# Properties predicted by machine learning for real and hypothetical materials

tetragonal NaNb<sub>4</sub>B<sub>3</sub>P (P4<sub>2</sub>/n, tetragonal) was studied in ML-DFT (r2SCAN), where its shear modulus G equals 86 GPa.
rhombohedral Ti<sub>2</sub>AlIn<sub>2</sub>Co<sub>2</sub>Pt<sub>6</sub> (R-3m, rhombohedral) was studied in ML-DFT (r2SCAN), where its shear modulus G equals 58 GPa.